Compound & Space group & Functional & Cohesive energy E_c [eV/atom] \\
\hline
monoclinic FePtSb2Te2 & P2_1, #4 & ML-r²SCAN & 3.60 \\